Wherever a method is named below, the value is a machine-learned estimate of what it would give, not a calculation or measurement. Some random noise has been added.

Estimated work of separation (relaxed, with the impurity staying on whichever surface gives the lower energy) for a layer of Nb(110) on a substrate of niobium monoxide-structured NbO(110) with 10.0 Si atoms per square nanometre sandwiched between them (remark: not checked against measurements) (surrogate r²SCAN): 3.37 J m⁻².
With exchange and correlation described by surrogate r²SCAN, the work of separation (relaxed separated slabs minus the joined interface, per unit area, with the impurity on its preferred side) for Au(111) on Mo-terminated rhombohedral MoB2-structured MoB2(0001) with 3.6e14 atoms/cm² of Cl between them (remark: not checked against measurements) is about 1.1 J m⁻².
When Ca on Sn's site next to F on O's site in rutile SnO2 (P42/mnm) is treated with surrogate HSE, the binding energy (positive if they attract) (between neutral defects) is 3.2 eV.
Note that the surrogate HSE pair binding energy (neutral pair from neutral constituents, > 0 is attractive) for substitutional Cr complexed with a F interstitial defect in germanium (Ge) is about 1.8 eV.
Entry for the Ta interstitial held at a single Se2V defect in diamond-cubic Ge (remark: all defects neutral): surrogate HSE binding energy of the added interstitial = 2.4 eV.
Within the surrogate r2SCAN+rVV10 approximation, the work of separation after relaxation for the Na(110)-on-ZrO2(101) (tetragonal zirconia type) interface carrying 3.5 C atoms per square nanometre (remark: this method failed a lab check: a work of adhesion's change between two substrates) takes the value 0.5 J m⁻².
The segregation energy (energy change on moving the dopant from inside the semiconductor to its most stable interface site) that surrogate r²SCAN assigns to interstitial Fe where amorphous SrO meets SiGe(001) (remark: an idealized interface; a learned potential made the glass) is 0.08 eV.
Question: For a vacant site bordered by one P and one Mg in substitutional positions in Si-I, what is the vacancy-dopant cluster binding energy (amount by which the neutral cluster lies below all its isolated neutral parts) in surrogate HSE? Answer: 4.49 eV.
If you need the segregation energy per dopant atom for the Au_i defect at the Si(001) face beneath a layer of CaAl2 (remark: an idealized interface), surrogate r²SCAN gives -2.78 eV.
For an interface holding Cl at a dose of 8.6e14 cm^-2 between Pb(001) and FeSi-structured RhSi(110) (remark: not checked against measurements), surrogate r²SCAN gives the work of separation as about 0.4 J m⁻².
Evaluating the total complex binding energy (summed formation energies of the neutral constituents minus that of the neutral cluster) for a vacancy whose nearest neighbours include one S and three B in diamond cubic Si (Fd-3m) with surrogate HSE gives about 4.7 eV.
